Estimates, from a fitted model

Columns: ML-estimated shear modulus [GPa]; ML-estimated Debye temperature [kelvins]; ML-estimated volume per atom [Å³]
V0.18Sn0.82O2 is 100, 559, 11.42
Co3Sn5 is 60, 309, 18.11
GaN2Zr [Pnma, #62] is 100, 511, 12.28
LaNiPt is 39, 209, 18.67
B2CCeCo2 [I4/mmm, #139] is 90, 498, 11.11
Yb3Eu is 10, 116, 42.4
Eu5Si3 is 26, 216, 28.8
BaF3Na [Pm-3m, #221] is 31, 356, 15.60
Ge0.8Si0.2O2 is 35, 422, 12.73
Na8SiSb4 is 11, 212, 29.4
MnTi is 61, 434, 14.03
PbSe0.85S0.15 [Fm-3m, #225] is 27, 167, 28.3
B2Co3Zn is 120, 589, 9.41
Ti2AlC0.3N0.7 is 120, 719, 13.18
Ni0.2Fe2.63O4 is 72, 568, 10.18
Br3LiSr is 12, 192, 27.8
CRhTi2 is 90, 482, 12.85
PZn2 is 36, 326, 18.10
CaF3Tl is 25, 263, 17.35
Ni3.04Al0.8272Sn0.0528Ta0.08 is 80, 456, 11.55
Ge6Zr7 is 80, 398, 18.75